Estimates, from a fitted model

Columns: ML-estimated energy of formation [eV/atom]; ML-estimated room-temperature thermal conductivity [W/m·K]; ML-estimated shear modulus μ [GPa]
Zn₃In₂Sb₄S₁₂ (C2/m) -0.55 0.90 17.6
In₀.₀₄Al₀.₉₆S₂ -1.1 2.64 19.6
TiK₂Br₆ -1.7 0.61 7.2
EuNi0.7Mn4.3 (P6/mmm) -0.12 3.11 45.1
Dy₂RbBr₇ -2.2 0.59 7.3
PtTa5 -0.30 14.9 96
Se3Cl2 -0.25 0.97 6.0
TaNi12 -0.12 37.8 88
Fe₂SrGe (Fm3̄m) -0.25 3.21 39.9
MoS2F14 -2.0 1.09 6.0
CdVHoRb₂O₆ -2.5 1.47 31.7
TeSe₂ -0.03 1.59 14.0
Cs2LaLiCl6 (Fm-3m) -2.5 0.67 10.4
Bi₄Cu₁₂O₁₃ -0.8 1.24 20.4
Ba3Tm2Te4S6 -1.7 1.15 20.5
CeNa₂ 0.08 17.1 5.1